These notes report only estimates from a machine-learned model of what the named methods would give, not calculations or measurements. Some random noise has been added.

The value we adopt for the estimated r²SCAN segregation energy (best interface site versus semiconductor bulk, negative values favour pile-up) of the NiSi2 (fluorite type)/Ge(110) interface with the Al_i defect (remark: an idealized interface) is -2.0 eV.
The minimum segregation energy (interface minus semiconductor interior, at the most favourable site) obtained with estimated r²SCAN for substitutional gallium on the Si site in the interfacial region of V3Si (A15)/SiGe(110) (remark: an idealized interface) is about -0.42 eV.
For substitutional phosphorus in the interfacial region of Ni2Si/Ge(111) (remark: an idealized interface), we find the estimated r²SCAN segregation energy (dopant energy at the best interface site minus that inside the semiconductor) to be -0.4 eV.
Evaluating the segregation energy (dopant energy at the best interface site minus that inside the semiconductor) for the N_Si substitutional defect at the Si(110) face beneath a layer of Nb3Sn (relaxed from COD 1523423) (remark: an idealized interface) with estimated r²SCAN gives -3.2 eV.
The estimated r²SCAN result for the interfacial dopant segregation energy of carbon on the Ge sublattice at the interface between Ti5Ge3 and Ge(100) (remark: an idealized interface) is -2.8 eV.
For reference, the estimated r²SCAN segregation energy for an interface between Nb3Ge (A15) and Ge(111) containing substitutional silicon on the Ge site (remark: an idealized interface) is -0.6 eV.
For a system consisting of a single aluminum interstitial at the buried interface of PtGe (MnP type)-covered Si(100) (remark: an idealized interface), the estimated r²SCAN segregation energy (final minus initial energy as the dopant leaves the semiconductor interior for the best interface site) is -3.0 eV.
[estimated r²SCAN] The interfacial dopant segregation energy for a single zinc interstitial at the interface of Si(100) with an overlayer of WC (remark: an idealized interface) is -1.1 eV.
When the silver interstitial at the Ge(111) face beneath a layer of TiCu2Al (relaxed from COD 1541231) (remark: an idealized interface) is treated with estimated r²SCAN, the interface segregation energy (referenced to the dopant inside the semiconductor, negative if the best interface site attracts it) is -2.03 eV.
For reference, the estimated r²SCAN dopant segregation energy (best interface site relative to the semiconductor interior, negative if the interface is preferred) for one gallium atom in place of a host Si atom placed at the NbIr (relaxed from COD 2310164)-on-Si(110) interface (remark: an idealized interface) is -0.7 eV.
Estimated r²SCAN | the sulfur interstitial at the interface between LaSi2 (ThSi2 type) and Ge(100) (remark: an idealized interface) | interface segregation energy (referenced to the dopant inside the semiconductor, negative if the best interface site attracts it) | about -3.8 eV
With the estimated r²SCAN functional, the bulk-to-interface transfer energy (dopant energy at the best interface site minus that in the semiconductor) for a single palladium interstitial at the interface of Zr2Si (relaxed from COD 2310931) on Ge(111) (remark: an idealized interface) works out to -2.98 eV.
In estimated r²SCAN, the interface segregation energy (lowest-energy interface site minus semiconductor bulk site) associated with the nickel interstitial at the junction of Cr (bcc) and Ge(100) (remark: an idealized interface) is -2.43 eV.
For substitutional bismuth at the interface of Ge(100) with an overlayer of GdSi (remark: an idealized interface), the interfacial dopant segregation energy expected from estimated r²SCAN is -2.32 eV.
At the estimated r²SCAN level, the segregation energy for Ta5Si3 on Si(111) with the hydrogen interstitial at the interface (remark: an idealized interface) is -1.5 eV.
Estimated r²SCAN | a substitutional magnesium atom where Pt3Ga (relaxed from COD 1523390) meets Si(100) (remark: an idealized interface) | interface segregation energy (referenced to the dopant inside the semiconductor, negative if the best interface site attracts it) | -3.09 eV
